tetragonal BiCo2Sc2Te9 in P4/mmm, No. 123 / ML-DFT (r2SCAN) / Re εr at 633 nm wavelength 5.6
monoclinic Pd2Ni2TiHf2Si4 in Pm, No. 6 / ML-DFT (r2SCAN) / Re εr at 633 nm wavelength 5.6
orthorhombic In16Te12Ir3Ru in Cccm, No. 66 / ML-DFT (r2SCAN) / Re εr at 633 nm wavelength 13.8
triclinic In5ZnCa4 in P-1, No. 2 / ML-DFT (r2SCAN) / Re εr at 633 nm wavelength -9.7
orthorhombic Sn10Pd2Sr in Fmmm, No. 69 / ML-DFT (r2SCAN) / Re εr at 633 nm wavelength -18.4
tetragonal CuPd4La5 in P4/mmm, No. 123 / ML-DFT (r2SCAN) / Re εr at 633 nm wavelength 1.2
orthorhombic Ta3ZrB4 in Pmm2, No. 25 / ML-DFT (r2SCAN) / Re εr at 633 nm wavelength 3.5
tetragonal Pd6MnTa in P4/mmm, No. 123 / ML-DFT (r2SCAN) / Re εr at 633 nm wavelength 10.4
monoclinic Pd6CaC3S6 in C2/m, No. 12 / ML-DFT (r2SCAN) / Re εr at 633 nm wavelength 5.8
tetragonal Ni15Cr2ZnCa2 in P42/ncm, No. 138 / ML-DFT (r2SCAN) / Re εr at 633 nm wavelength -9.1
monoclinic Cu4Pd2Nb3 in C2/m, No. 12 / ML-DFT (r2SCAN) / Re εr at 633 nm wavelength -1.9
tetragonal AuRh2Ru in P4/mmm, No. 123 / ML-DFT (r2SCAN) / Re εr at 633 nm wavelength -29.3
Y3Zr6Cu16Te8 in P42/mmc / ML-DFT (r2SCAN) / Re εr at 633 nm wavelength 5.9
rhombohedral SnAu6Ba2Si in R-3m, No. 166 / ML-DFT (r2SCAN) / Re εr at 633 nm wavelength -6.3
Sm10Al5Br4 in F222 / ML-r2SCAN+rVV10 / Re εr at 633 nm wavelength 1.0
tetragonal SnY2 in I4/mmm, No. 139 / ML-DFT (r2SCAN) / Re εr at 633 nm wavelength 4.2
orthorhombic Al3Ba2Si in Pmm2, No. 25 / ML-DFT (r2SCAN) / Re εr at 633 nm wavelength 6.6
Nb6Re2Al in C2/m / ML-DFT (r2SCAN) / Re εr at 633 nm wavelength -2.6
cubic NaNi3N in Pm-3m, No. 221 / ML-DFT (r2SCAN) / Re εr at 633 nm wavelength 1.8
orthorhombic AgPdMg in Pmmm, No. 47 / ML-DFT (r2SCAN) / Re εr at 633 nm wavelength -10.8
tetragonal Sn2Pd2Ca in P4/nmm, No. 129 / ML-DFT (r2SCAN) / Re εr at 633 nm wavelength -12.2
orthorhombic Sn2BaSb2 in Pnma, No. 62 / ML-r2SCAN+rVV10 / Re εr at 633 nm wavelength 15.1
cubic MgScYGe in F-43m, No. 216 / ML-DFT (r2SCAN) / Re εr at 633 nm wavelength 3.2
hexagonal IrNiMo in P-62m, No. 189 / ML-DFT (r2SCAN) / Re εr at 633 nm wavelength 4.9